Approximate values from a learned model for known or invented materials (not calculations):

When a-P9Se10Te81 is calculated with ML-r2SCAN+rVV10 (remark: a learned potential made the glass), the elastic modulus is 19 GPa. We ran ML-DFT-r2SCAN on Ti3Ni2Pt in P2/m and found that its predicted VBM–CBM gap is 0.0 eV. We ran ML-r2SCAN+U on the orthorhombic Li4Mn2TiSnO8 (250) surface in P222_1, No. 17 and found that its E_surf is 1.0 J m-2. When a-Si0.52La0.25Te0.13Zr0.1O1.875 is calculated with ML-DFT-r2SCAN (remark: a learned potential made the glass), the static relative permittivity is 11.